| crystal | method | remark | result |
|---|---|---|---|
| Pm-3m SrTiO3(100) on F-43m ZnTe(110), fit 2 | ML-r2SCAN+rVV10 with HSE06 band edges | - | valence band lineup (SrTiO3 measured from ZnTe) -2.20 eV |
| P3221 SiO2(10-10) on P4/nmm NaMgAs(001) | ML-r2SCAN+rVV10 with HSE06 band edges | - | valence band lineup (SiO2 measured from NaMgAs) -4.08 eV |
| P42/mnm SnO2(100)/P42/mnm Bi2MgO6(101) | ML-r2SCAN+rVV10 with HSE06 band edges | - | valence band lineup (SnO2 measured from Bi2MgO6) -0.25 eV |
| R-3m TlBiS2(01-12)/F-43m CuI(110) | ML-r2SCAN+rVV10 with HSE06 band edges | - | valence band lineup (TlBiS2 measured from CuI) -0.24 eV |
| Fm-3m Cs2PtCl6(111) on Pnma YAlO3(100) | ML-r2SCAN+rVV10 with HSE06 band edges | - | valence band lineup (Cs2PtCl6 measured from YAlO3) -0.25 eV |
| Fm-3m K2SiF6(110)/Pbca HfO2(010) | ML-r2SCAN+rVV10 with HSE06 band edges | - | valence band lineup (K2SiF6 measured from HfO2) -2.97 eV |
| Pnma SrGd2O4(001)/P-4m2 AlGaAs2(100) [zincblende (110)] | ML-r2SCAN+rVV10 with HSE06 band edges | 4f levels left out | valence band lineup (SrGd2O4 measured from AlGaAs2) -2.62 eV |
| C2/m BaBiO3(111)/C2/c SrSiO3(10-1) | ML-r2SCAN+rVV10 with HSE06 band edges | - | valence band lineup (BaBiO3 measured from SrSiO3) 2.78 eV |
| R-3m RbTmS2(0001)/P3221 SiO2(10-10) | ML-r2SCAN+rVV10 with HSE06 band edges | 4f levels left out | valence band lineup (RbTmS2 measured from SiO2) 5.40 eV |
| R-3m Sb2Te3(0001) on P63/mmc MoTe2(0001), fit 2 | ML-r2SCAN+rVV10 with HSE06 band edges | - | valence band lineup (Sb2Te3 measured from MoTe2) 0.39 eV |
| R-3 CaSnF6(01-12)/Pnma CaSnO3(100) | ML-r2SCAN+rVV10 with HSE06 band edges | - | valence band lineup (CaSnF6 measured from CaSnO3) -3.04 eV |
| Immm CsO(011)/F-43m InAs(110) | ML-r2SCAN+rVV10 with HSE06 band edges | - | valence band lineup (CsO measured from InAs) 0.22 eV |